Read every value below as a machine-learned estimate of what the stated method would give, not as a calculation or measurement. Some random noise has been added.

For a system consisting of substitutional Y on the Ge site in the first coordination shell of a substitutional Se atom in Ge (Fd-3m), the surrogate HSE06 defect binding energy (pair and separate parts all uncharged, positive means bound) is 2.70 eV.
As for Bi substituting for Si where SrSi meets Si(110) (remark: an idealized interface), the solute segregation energy (energy with the dopant at its preferred interface site less that with it in the semiconductor) with surrogate r2SCAN comes out at -1.6 eV.
Within the surrogate HSE06 approximation, the pair dissociation energy (energy needed to split the neutral pair into isolated neutral defects) for a defect pair in 3C-SiC with an interstitial W atom next to Al at an interstitial site takes the value 2.1 eV.
With exchange and correlation described by surrogate HSE06, the interstitial binding energy (relative to the existing neutral cluster and a distant neutral interstitial, positive if bound) for a vacancy with one P on neighbouring lattice sites in Ge (Fd-3m) after capturing an extra N atom between lattice sites is 3.2 eV.
For the CuPd(110)/delafossite-type PdCoO2(01-12) interface with B impurities at 1.2e15 cm⁻² (remark: not checked against measurements), surrogate r2SCAN gives the interfacial work of separation (both surfaces relaxed, impurity retained by the one that binds it more strongly) as 2.22 J/m2.
Within surrogate HSE06, the complex binding energy (sum of the two neutral formation energies minus that of the neutral pair) for the first-neighbour pair formed by the Ag interstitial and a single Ag interstitial in germanium comes to about 1.1 eV.
In the case of a layer of Au(111) on a substrate of ζ-Fe2N-type W2C(111) with C at a coverage of 1/2 ML sandwiched between them (remark: not checked against measurements), the relaxed work of separation from surrogate r2SCAN is 1.2 J/m2.
